Rough figures, taken from calculations and perturbed at random

[approximate HSE06] α-Al2O3, C_{Al}-H_{i} (remark: C_Al–H_i(+2) may not be converged): transition level above valence band (+2/0) = 3.56 eV
[approximate HSE06] InGaZnO4 (P2/m, no. 10), Ga_{Zn}-Va_{Zn}, an ordered alloy (remark: the host may rearrange around Ga_Zn–v_Zn(+2); a lower state of Ga_Zn–v_Zn(+2) may be missing): transition level above valence band (+2/-1) = 0.73 eV
[approximate HSE06] monoclinic HfO2 (P2_1/c, no. 14), S_{O}-H_{i} (remark: S_O–H_i(+5) may not be converged; a level of S_O–H_i may be missing): transition level above valence band (+5/+3) = 0.69 eV
[approximate HSE06] wurtzite AlN (P6_3mc, no. 186), Li_{Al}-Li_{Al} (remark: Li_Al–Li_Al can rearrange into a lower defect): binding energy (positive if they attract) (Li_Al(-1) + Li_Al(-1) → Li_Al–Li_Al(-2)) = -0.04 eV
[approximate HSE06] hexagonal GaN, Be_{Ga}-F_{i} (remark: Be_Ga–F_i can rearrange into a lower defect): transition level above valence band (-1/-2) = 2.13 eV
[approximate HSE06] zinc-blende ZnSe, H hopping between interstitial positions, -1 charge state: migration barrier (in all three dimensions) = 0.68 eV
[approximate HSE06] monoclinic ZrO2, Sn hopping between interstitial positions, neutral: migration barrier (along [1 0 1]) = 1.5 eV
[approximate HSE06] HfSiO4 (I4_1/amd, no. 141), P_{Si}-Va_{Hf} (remark: the host may rearrange around P_Si–v_Hf(+2); P_Si–v_Hf can rearrange into a lower defect; the host may rearrange around v_Hf(+2)): binding energy (positive if they attract) (Fermi level at the valence band's top) = -0.92 eV
[approximate HSE06] beta-Ga2O3, Li_{Ga}-Li_{i}: binding energy (positive if they attract) (between neutral defects) = 3.84 eV
[approximate HSE06] ordered Hf0.5Zr0.5O2 (Pc, no. 7), Sc_{Hf}-Sc_{Hf}, an ordered alloy: transition level above valence band (0/-2) = 1.3 eV
[approximate HSE06] β-Si3N4 (P6_3/m, no. 176), C_{Si}-P_{Si} (remark: C_Si–P_Si(-5) can rearrange into a lower defect; C_Si–P_Si(-5) has rearranged away from the named sites; the host may rearrange around C_Si–P_Si(-5); C_Si–P_Si(-5) may not be converged; some electrons of C_Si–P_Si(-5) may be the host's own; C_Si(-4) can rearrange into a lower defect; some electrons of C_Si(-4) may be the host's own; C_Si(-4) may not be converged; some electrons of P_Si(-3) may be the host's own): binding energy (positive if they attract) (Fermi level at the conduction band's bottom) = -0.54 eV
[approximate HSE06] zinc-blende GaSb, Va_{Sb}-H_{i} (remark: v_Sb–H_i(-1) can rearrange into a lower defect; v_Sb–H_i(-3) can rearrange into a lower defect; v_Sb–H_i can rearrange into a lower defect; at or just beyond a band edge in HSE06): transition level above valence band (-1/-3) = 0.78 eV
[approximate HSE06] rutile (TiO2), Mg_{Ti}-H_{i} (remark: sensitive to the host's soft mode): binding energy (positive if they attract) (Fermi level at mid-gap) = 0.35 eV
[approximate HSE06] cubic diamond (C), As_{C}-N_{C}: transition level below conduction band (+1/0) = 1.94 eV
[approximate HSE06] diamond cubic Si (Fd-3m, no. 227), Ge_{Si}-Co_{i}: binding energy (positive if they attract) (between neutral defects) = -0.66 eV
[approximate HSE06] quartz (SiO2) (P3_221, no. 154), B_{Si} center: transition level above valence band (0/-1) = 1.47 eV
[approximate HSE06] α-BeO, F_{O}-Li_{Be}: binding energy (positive if they attract) (F_O(+1) + Li_Be(-1) → F_O–Li_Be(0)) = 1.45 eV
[approximate HSE06] zircon (ZrSiO4), Al_{Si}-N_{O} (remark: the host may rearrange around Al_Si–N_O(+2)): transition level above valence band (+3/+2) = 2.54 eV
[approximate r2SCAN] wurtzite ZnO, Cu–vacancy pair moving on the Zn sublattice, -2 charge state, unpaired electrons: 1: migration barrier (within the (0 0 1) plane) = 1.26 eV
[approximate HSE06] rock-salt MgO, H_{i}-H_{i}: transition level above valence band (+2/0) = 3.18 eV
[approximate HSE06] rutile GeO2 (P4_2/mnm, no. 136), Al_{Ge}-N_{O}: binding energy (positive if they attract) (Al_Ge(-1) + N_O(0) → Al_Ge–N_O(-1)) = -0.04 eV
[approximate r2SCAN] InP (F-43m), Ca migration by the vacancy mechanism, zinc-blende, on In's site, paired with a vacancy of In, charge -4 (remark: The guest and the vacancy have formal charges of one sign, so they may repel, and be kept together only by the definition): migration barrier (in all three dimensions) = 1.87 eV
[approximate HSE06] cuprite (Cu2O), Cl_{O}-Na_{Cu} (remark: Cl_O–Na_Cu(-1) has rearranged away from the named sites; the host may rearrange around Cl_O(-1)): binding energy (positive if they attract) (Cl_O(-1) + Na_Cu(0) → Cl_O–Na_Cu(-1)) = 0.63 eV
[approximate r2SCAN] MoS2 (P63/mmc), Sn migration by the interstitial mechanism, bulk 2H, charge +2 (remark: r2SCAN's barrier changed by -0.30 eV from the smaller supercell to the larger, so it may not be converged in the cell's size): migration barrier (within the (0 0 1) plane) = 0.92 eV
[approximate HSE06] hexagonal BN, Al_{B}-O_{N}: binding energy (positive if they attract) (Al_B(0) + O_N(+1) → Al_B–O_N(+1)) = 1.6 eV
[approximate HSE06] 4H-SiC, C_{i}-O_{i}: transition level above valence band (+1/0) = 2.06 eV
[approximate HSE06] cubic ZnS, Ag_{Zn}-Cl_{S}: binding energy (positive if they attract) (between neutral defects) = 3.41 eV
[approximate HSE06] bixbyite In2O3 (Ia-3, no. 206), Mo_{In}-O_{i}: binding energy (positive if they attract) (between neutral defects) = 2.62 eV
[approximate HSE06] sinoite (Si2N2O), Va_{O}-H_{i} (remark: the atom fills the vacancy): binding energy (positive if they attract) (between neutral defects) = 1.42 eV
[approximate r2SCAN] garnet Y3Al5O12, Zn hopping between interstitial positions, +2 charge state: migration barrier (in all three dimensions) = 0.5 eV